{"formula": "amorphous S53Hf36Zn11 oxide", "xc": "ML-r2SCAN+rVV10", "remark": "a learned potential made the glass", "Young's modulus (Y) [GPa]": 63}
{"formula": "glassy SiO2–SnO2–Ga2O3–ZnO (42.8 mol% SiO2, 41.7 mol% SnO2, 7 mol% Ga2O3, 8.6 mol% ZnO)", "xc": "ML-r2SCAN+rVV10", "remark": "a learned potential made the glass", "Young's modulus (Y) [GPa]": 87}
{"formula": "amorphous Sc40Hf38Zr22 oxide", "xc": "ML-r2SCAN+rVV10", "remark": "a learned potential made the glass", "Young's modulus (Y) [GPa]": 143}
{"formula": "glassy Si0.56Sr0.27B0.17O0.91N0.49", "xc": "ML-r2SCAN+rVV10", "remark": "a learned potential made the glass", "Young's modulus (Y) [GPa]": 80}